* C12H21NO2 (P-1, #2): ML-r2SCAN+rVV10 average electron effective mass 6.7 m₀
* K3Pu2HgS3O3 (P-1, #2): ML-r2SCAN+rVV10 average electron effective mass 13.3 m₀
* HgGa4As4Se (R3m, #160): ML-r2SCAN+rVV10 average electron effective mass 0.054 m₀
* CsLiLa2O4 (Cmcm, #63): ML-r2SCAN+rVV10 average electron effective mass 0.86 m₀
* Cs2ZnF4 (I4/mmm, #139): ML-r²SCAN average electron effective mass 0.49 m₀
* H19C13N5O9 (P-1): ML-r2SCAN+rVV10 average electron effective mass 10.8 m₀
* Sn2Hf2O7 (P-1, #2): ML-r²SCAN average electron effective mass 1.17 m₀
* C10H8O6Mg (C2/c, #15): ML-r2SCAN+rVV10 average electron effective mass 4.7 m₀